A15 W, isolated Ir solute atom; ML-DFT (r2SCAN); heat of solution from its element -0.27 eV